Estimated by a model fitted to DFT

When P-62m Pd2Si(11-21) on Fm-3m Xe(110) is calculated with ML-predicted r2SCAN+rVV10 (remark: this method failed a lab check: work of separation), the interface separation energy is 0.3 J m⁻².

We ran ML-predicted r2SCAN+rVV10 on Pmmn TaNi3(001) on Pnma PtGe(101) and found that its interface separation energy is 3.6 J m⁻².

When F-43m LuNiSb(110) on Fm-3m NaI(100) is calculated with ML-predicted r2SCAN+rVV10, the interface separation energy is 0.5 J m⁻².

When BaZnOS (110) (Cmcm) covered by NiSb (0001) (P6_3/mmc) is calculated with ML-predicted r2SCAN+rVV10 (remark: this method failed a lab check: work of separation), the interface separation energy is 1.7 J m⁻².

We ran ML-predicted r2SCAN+rVV10 on P4/mmm TiAl(101) on Im-3m Nb(110) and found that its interface separation energy is 3.9 J m⁻².

When NdGaO3 (110) (Pnma) covered by YPt2 (111) (Fd-3m) is calculated with ML-predicted r2SCAN+rVV10 (remark: this method failed a lab check: work of separation), the interface separation energy is 2.5 J m⁻².

We ran ML-predicted r2SCAN+rVV10 on LaInO3 (100) (Pnma) covered by WC (10-10) (P-6m2) (remark: this method failed a lab check: work of separation) and found that its interface separation energy is 1.9 J m⁻².

When P63/mmc Ti3SiC2(0001) on P-3m1 Er2O2Se(0001) is calculated with ML-predicted r2SCAN+rVV10 (remark: this method failed a lab check: work of separation), the interface separation energy is 2.5 J m⁻².

When Li3Sb (100) (Fm-3m) covered by WC (10-10) (P-6m2) is calculated with ML-predicted r2SCAN+rVV10 (remark: this method failed a lab check: work of separation), the interface separation energy is 1.3 J m⁻².

We ran ML-predicted r2SCAN+rVV10 on I41md TaAs(001) on Cmcm Gd3NbO7(010) (remark: this method failed a lab check: work of separation) and found that its interface separation energy is 1.4 J m⁻².

When Hf (10-10) (P6_3/mmc) covered by RhSi (100) (P2_13) is calculated with ML-predicted r2SCAN+rVV10, the interface separation energy is 3.9 J m⁻².

We ran ML-predicted r2SCAN+rVV10 on Pm-3m LiTl(100) on Pnma YCuS2(001) (remark: this method failed a lab check: work of separation) and found that its interface separation energy is 0.9 J m⁻².

When Pnma Ru2Si(100) on Fm-3m HoS(100) is calculated with ML-predicted r2SCAN+rVV10, the interface separation energy is 2.8 J m⁻².

We ran ML-predicted r2SCAN+rVV10 on Fm-3m Mg2Ge(111) on F-43m GaAs(111)B and found that its interface separation energy is 1.2 J m⁻².

When C2/c LaNbO4(110) on Fm-3m MgO(100) is calculated with ML-predicted r2SCAN+rVV10, the interface separation energy is 0.7 J m⁻².

When NiS (11-20) (R3m) covered by FePt (001) (P4/mmm) is calculated with ML-predicted r2SCAN+rVV10, the interface separation energy is 3.4 J m⁻².

When TiGe2 (111) (Fddd) covered by Ta2N (10-10) (P-31m) is calculated with ML-predicted r2SCAN+rVV10, the interface separation energy is 3.1 J m⁻².

When the Pb (001)/BaO (001) (rock salt type) interface is calculated with ML-predicted r2SCAN+rVV10 (remark: this method failed a lab check: a work of adhesion's change between two substrates), the work of interfacial separation per unit area is 0.5 J m⁻².

When Ca2PI (0001) (R-3m) covered by LuRh2 (110) (Fd-3m) is calculated with ML-predicted r2SCAN+rVV10 (remark: this method failed a lab check: work of separation), the interface separation energy is 0.7 J m⁻².

When WSe2 (0001) (P6_3/mmc) covered by AgBr (100) (Fm-3m) is calculated with ML-predicted r2SCAN+rVV10, the interface separation energy is 0.4 J m⁻².

We ran ML-predicted r2SCAN+rVV10 on Sr2GeSe4 (010) (Ama2) covered by Bi2Ir2O7 (110) (Fd-3m) (remark: this method failed a lab check: work of separation) and found that its interface separation energy is 1.2 J m⁻².

We ran ML-predicted r2SCAN+rVV10 on Pm-3m ScPd3(111) on P63/mmc MnAs(10-10) and found that its interface separation energy is 2.2 J m⁻².

We ran ML-predicted r2SCAN+rVV10 on AgInSe2 (101) (I-42d) covered by TaB (111) (Cmcm) (remark: this method failed a lab check: work of separation) and found that its interface separation energy is 1.9 J m⁻².

When SrP (10-10) (P-62m) covered by CuAl (001) (C2/m) is calculated with ML-predicted r2SCAN+rVV10 (remark: this method failed a lab check: work of separation), the interface separation energy is 1.7 J m⁻².